Machine-learning estimates for possibly hypothetical materials (not calculations)

Within ML-r2SCAN+U, the monoclinic AgCu(CO3)2 (11-1) surface (C2/c) is found to have an E_surf of 0.31 J m-2. Within ML-r2SCAN, amorphous boron titanium tungsten oxide (Ti/(B+Ti+W) = 0.44, W/(B+Ti+W) = 0.04) (remark: a learned potential made the glass) is found to have a static dielectric constant of 11.4. Within ML-r2SCAN, the (110) surface of Y2Si2O7 (Fd-3m) (from the bulk band edges) is found to have an ionisation energy of 6.04 eV. PbMnI6 (P-1) was studied in ML-r2SCAN+rVV10, where its ΔE_f equals -0.52 eV atom⁻¹. Within ML-r2SCAN, ScIr2 on InAlP2(110) is found to have a γ_int of 0.19 J m-2. a Zn0.375Cd0.625Se/GaAs0.0625Sb0.9375 heterostructure, strained to GaAs (001) was studied in ML-HSE06 + SOC (remark: this method failed a lab check), where its conduction band offset ΔE_c (positive if lower in Zn0.375Cd0.625Se) equals 0.56 eV. Within ML-r2SCAN, CaMg2ScPdRh (P4/nmm) is found to have an estimated band gap of 0.00 eV. Within ML-r2SCAN and r2SCAN+rVV10, orthorhombic Cs2Rb4MoW2S12 (Pnma) is found to have an electronic dielectric constant of 4.07. rhombohedral Sr3Ga2S2 (R-3m) was studied in ML-r2SCAN, where its plasma energy equals 2.27 eV. the tetragonal Lu2Fe3Si5 (101) surface (P4/mnc) was studied in ML-r2SCAN, where its vacuum work function equals 4.10 eV. ScGdCuPO2 (P63mc) was studied in ML-GW (G0W0 from HSE06), where its estimated band gap equals 1.06 eV. Within ML-r2SCAN, Tl solute in Cu at 450 K is found to have a segregation free energy at grain boundaries (ΔF_seg) of -0.76 eV.